Estimated by a model fitted to DFT

cubic Fe (110)/cubic TbAs (100) interface | ML-estimated r2SCAN+rVV10 | work of separation (WoS): 2.32 J/m²
Al (111)–NaTaO3 (010) interface | ML-estimated r2SCAN+rVV10 (remark: this method failed a lab check: a work of adhesion's change between two substrates) | interfacial cleavage energy: 0.73 J/m²
trigonal SrMg2As2 (10-11)/tetragonal Sr2TiO4 (110) interface | ML-estimated r2SCAN+rVV10 | work of separation (WoS): 0.83 J/m²
orthorhombic SrHfO3 (010)/orthorhombic CuSbS2 (001) interface | ML-estimated r2SCAN+rVV10 | work of separation (WoS): 0.75 J/m²
tetragonal NbGa3 (001)/cubic Nb (100) interface | ML-estimated r2SCAN+rVV10 | work of separation (WoS): 3.54 J/m²
TiSi2 (010) (Cmcm)/cubic YPd3 (111) interface | ML-estimated r2SCAN+rVV10 | work of separation (WoS): 3.27 J/m²
cubic ErMg (111)/orthorhombic YFeO3 (110) interface | ML-estimated r2SCAN+rVV10 (remark: this method failed a lab check: work of separation) | work of separation (WoS): 3.3 J/m²
P-3m1 Co2AlSi2(11-20) on Pm-3m LaSn3(100) | ML-estimated r2SCAN+rVV10 | work of separation (WoS): 2.04 J/m²
P4/nmm ZrSiS(001) on Fm-3m Cs2SnCl6(110) | ML-estimated r2SCAN+rVV10 (remark: this method failed a lab check: work of separation) | work of separation (WoS): 0.25 J/m²
rhombohedral B13C2 (01-15)/orthorhombic CoGe2 (110) interface | ML-estimated r2SCAN+rVV10 | work of separation (WoS): 3.11 J/m²
Im-3m Cr(110) on I-4m2 KGa3(112) | ML-estimated r2SCAN+rVV10 (remark: this method failed a lab check: work of separation) | work of separation (WoS): 2.27 J/m²
orthorhombic BaBr2 (001)/tetragonal Ag2BaGeS4 (110) interface | ML-estimated r2SCAN+rVV10 | work of separation (WoS): 0.53 J/m²
Sr (111)–ZrN (001) interface | ML-estimated r2SCAN+rVV10 (remark: this method has passed no lab check, and failed one on pairs that react) | interfacial cleavage energy: 1 J/m²
hexagonal Er (10-11)/tetragonal YPO4 (100) interface | ML-estimated r2SCAN+rVV10 (remark: this method failed a lab check: work of separation) | work of separation (WoS): 1.69 J/m²
Sn (100)–corundum-type In2O3 (11−20) interface | ML-estimated r2SCAN+rVV10 (remark: this method failed a lab check: a work of adhesion's change between two substrates) | interfacial cleavage energy: 0.92 J/m²
Pmc21 AlInN2(010) [wurtzite (10-10)] on F-43m AlP(110) | ML-estimated r2SCAN+rVV10 | work of separation (WoS): 2.53 J/m²
Au (001)–MgAl2O4 (001) interface | ML-estimated r2SCAN+rVV10 (remark: this method failed a lab check: a work of adhesion's change between two substrates) | interfacial cleavage energy: 0.73 J/m²
cubic Co (100)/orthorhombic Pd7Se4 (100) interface | ML-estimated r2SCAN+rVV10 | work of separation (WoS): 2.73 J/m²
Fm-3m LuS(100) on Pnma YCuS2(100) | ML-estimated r2SCAN+rVV10 (remark: this method failed a lab check: work of separation) | work of separation (WoS): 0.96 J/m²
Fd-3m Bi2Ir2O7(100) on Fd-3m C(100) | ML-estimated r2SCAN+rVV10 (remark: this method failed a lab check: work of separation) | work of separation (WoS): 2.03 J/m²
orthorhombic SrRuO3 (010)/cubic SrHg (100) interface | ML-estimated r2SCAN+rVV10 | work of separation (WoS): 4.19 J/m²
Ibam SiSe2(010) on Cmc21 Al4CO4(010) | ML-estimated r2SCAN+rVV10 | work of separation (WoS): 0.32 J/m²
orthorhombic LaGaO3 (001)/orthorhombic Ag2SiO3 (001) interface | ML-estimated r2SCAN+rVV10 | work of separation (WoS): 0.89 J/m²
tetragonal ZrSiSe (001)/cubic PdCu3 (100) interface | ML-estimated r2SCAN+rVV10 | work of separation (WoS): 1.46 J/m²
cubic LuRh2 (111)/orthorhombic Ag3Sn (100) interface | ML-estimated r2SCAN+rVV10 | work of separation (WoS): 2.94 J/m²
cubic Ac (110)/tetragonal TiAl (110) interface | ML-estimated r2SCAN+rVV10 | work of separation (WoS): 1.74 J/m²
cubic PdGa (100)/orthorhombic LiC (101) interface | ML-estimated r2SCAN+rVV10 (remark: this method failed a lab check: work of separation) | work of separation (WoS): 0.75 J/m²
cubic Ac (110)/orthorhombic TiSi (001) interface | ML-estimated r2SCAN+rVV10 | work of separation (WoS): 1.9 J/m²
orthorhombic NiGe (101)/trigonal ThCu2P2 (0001) interface | ML-estimated r2SCAN+rVV10 (remark: this method failed a lab check: work of separation) | work of separation (WoS): 1.87 J/m²
tetragonal NbIr (110)/rhombohedral NaN3 (11-20) interface | ML-estimated r2SCAN+rVV10 (remark: this method failed a lab check: work of separation) | work of separation (WoS): 1.34 J/m²
orthorhombic TaB (111)/tetragonal Cu2HgSiTe4 (001) interface | ML-estimated r2SCAN+rVV10 (remark: this method failed a lab check: work of separation) | work of separation (WoS): 1.79 J/m²
tetragonal Hf3Ge2 (110)/monoclinic Cu6Sn5 (100) interface | ML-estimated r2SCAN+rVV10 | work of separation (WoS): 2.91 J/m²